ML estimates for real and hypothetical materials (not simulated directly).

1. HgCdSe (Hg fraction 0.375)/In₀.₆₈₇₅Al₀.₃₁₂₅As₀.₇₅Sb₀.₂₅ heterostructure on GaSb(001): ML-HSE06 + SOC (remark: this method failed a lab check) Ec(In₀.₆₈₇₅Al₀.₃₁₂₅As₀.₇₅Sb₀.₂₅) - Ec(Hg₀.₃₇₅Cd₀.₆₂₅Se) 0.6 eV